A fitted model's guesses for possibly hypothetical materials:

When Fm-3m HfO2(110) on Fd-3m Ge(110) is calculated with ML-r2SCAN+rVV10 with HSE06 band edges, the conduction band step from the substrate to the film is 0.86 eV.

When Co2TeO6 (P-31m, No. 162) is calculated with ML-r2SCAN+U, the volume is 9.71 A^3/atom.

We ran ML-r2SCAN+rVV10 on Pm-3m YMg(110) on F-43m InAs(110) and found that its closest atomic contact across the interface is 2.68 Å.

We ran ML-r2SCAN shifted to the HSE06 gap on Ca2YGeN (P21/m) and found that its 589 nm birefringence is 0.66.